# Approximate values from a learned model for real and hypothetical materials (not simulated directly)

* Al10MgO16 (P-31m): ML-r²SCAN static ε_r 9.2
* C5H10ClN3 (P21/c): ML-r2SCAN+rVV10 electron band mass 4.8 m_e
* Ge18H16CuNa2O16 (P-1): ML-HSE06 estimated band gap E_g 2.41 eV
* CdTe/CdxMg1−xTe (x = 0.5) interface on a (001) Zn0.0625Mg0.9375Te substrate: ML-HSE06 with spin–orbit coupling (remark: this method failed a lab check) valence band offset (CdTe relative to Cd0.5Mg0.5Te) 0.36 eV
* film of Cu (100) on Sb2S3 (100): ML-r2SCAN+rVV10 with HSE06 band edges (remark: this method failed a lab check) φ_Bn 0.60 eV
* AlScMgO4(1 1 0) (P4122): ML-r2SCAN+U surface energy 1.47 J m-2
* Rh (110)–1L-BiOI interface: ML-r2SCAN+rVV10 with HSE06 band edges (remark: this method failed a lab check) φ_Bn -0.43 eV
* InCr(2 1 1) (Fd-3m): ML-r²SCAN vacuum work function 4.18 eV